Approximate values from a learned model for known or invented materials.

## Nb2CuSi2 (C2/m), (001) surface
ML-DFT (r2SCAN) results
vacuum work function: 4.7 eV

## LiZnBO3 (P-1)
ML-DFT (r2SCAN) results
bulk modulus B0: 92 GPa

## W2CrLi2O8 (011) (#2)
ML-DFT (r2SCAN) results
ionization potential: 4.0 eV

## Lu2Ho3Na5S10 (#166)
ML-DFT (r2SCAN) results
mh: 1.0 m₀

## Pna21 BeSiN2(010) on Fm-3m Na2O(111), fit 2
ML-r2SCAN+rVV10 with HSE06 band edges results
VBM of the film relative to the substrate: -1.6 eV

## Co2Ga8MgSe10S2 (#2), temperature: 300
ML-r2SCAN+rVV10 results
average lattice thermal conductivity κL at 300 K without isotope scattering (Boltzmann transport equation, r2SCAN): 6 W/m-K

## a-SiO2/a-HfO2 heterostructure with a ternary oxide interlayer of 75 cation% Tb and 25 cation% Be
ML-DFT (r2SCAN) results
remark: a learned potential made the glass; this method failed a lab check; the HfO2 is largely crystalline
change in threshold voltage: -0.33 V

## ordered MgZn0.5Cd0.5Nb (#136), single Zn ↔ Nb site swap, charge: 0
ML-DFT (r2SCAN) results
energy cost of swapping two nearby atoms: 1.0 eV

## Sc3NiLa (#65)
ML-DFT (r2SCAN) results
predicted bandgap: 0.0 eV

## Mn5V3Ti4 (#38)
ML-r2SCAN, from the Fermi surface results
average plasma frequency: 2.2 eV

## ScYO3 (#62), Y-site In (InY), in the growth regime where the defect forms most readily
ML-r2SCAN with HSE06 band edges results
remark: further charges may be stable
formation energy with the Fermi level at midgap: 0.6 eV

## Ge0.38Sb0.16Te0.46 glass
ML-r2SCAN+rVV10 results
remark: a learned potential made the glass
formation energy: 0.1 eV atom⁻¹

## Au3Y3Sb4 (#220), interstitial H atom (H_i)
ML-DD-RSH-CAM results
remark: further charges may be stable
(+/0) defect level above the top of the valence band: 0.8 eV

## CaHgCu2S4 (#121)
ML-r2SCAN+rVV10 results
modulus of elasticity in shear: 11 GPa

## GaTa4Ge (112) (#124)
ML-RPBE results
energy of hydrogen adsorption with the revised Perdew–Burke–Ernzerhof (RPBE) functional: -1.0 eV

## C20H22O4 (#5), O-site F (FO)
ML-r2SCAN with HSE06 band edges results
remark: further charges may be stable
(0/−) defect level above the top of the valence band: 4.2 eV